Machine-learning estimates, not calculations

At the estimated HSE06 level, Ni on Hf's site next to interstitial O in monoclinic HfO2 shows a pair binding energy at total charge +2 of 0.98 eV. At the estimated HSE06 level, the Be_Al substitutional defect directly beside substitutional Hf on the Al site in α-Al2O3 (remark: shallow levels aren't counted) shows a thermodynamic +1/0 level above the valence band of 0.74 eV. According to surrogate HSE06, a complex of a Cu_Zr substitution and P on the Zr site in monoclinic ZrO2 (P21/c) (remark: shallow levels aren't counted) has a +3/+2 level relative to the VBM of 0.1 eV. According to ML-predicted HSE06, Pt at a Si site next to a Cl atom at an interstitial site in Si-I has a binding energy (positive if they attract) (Pt_Si(-1) + Cl_i(0) → Pt_Si–Cl_i(-1)) of 1.37 eV. According to ML-predicted HSE06, mobile interstitial W carrying total charge +1 in SiC (P63mc) (4H) has a kinetic barrier to long-range diffusion of 2.78 eV. According to surrogate HSE06, substitutional As on the N site with an extra C atom between lattice sites as its nearest neighbour in wurtzite GaN (P63mc) has a binding energy (positive if they attract) (Fermi level at the conduction band's bottom) of 0.3 eV. At the surrogate HSE06 level, the Ba_Ga-Mg_Ga complex in ZB GaAs shows a pair binding energy at total charge -1 of 0.18 eV. According to surrogate HSE06, the As_In-Ga_In complex in bixbyite In2O3 has a binding energy of the pair in charge state +2 of 0.17 eV. According to ML-estimated r2SCAN, the interstitial Nb atom, q = +5 in HfSiO4 (I41/amd) (zircon-type) has a migration enthalpy of 1.36 eV. At the estimated HSE06 level, aluminum substituting for silicon paired with a missing silicon atom in low quartz (SiO2) (remark: shallow levels aren't counted) shows a charge transition level (+1/0) below the conduction band minimum of 6.98 eV. At the ML-HSE06 level, a complex of strontium in place of one gallium atom and an O_i interstitial in crystalline InGaZnO4, with Ga and Zn ordered in rows (remark: shallow levels aren't counted) shows a location of ε(0/-1) above the valence band edge of 1.4 eV.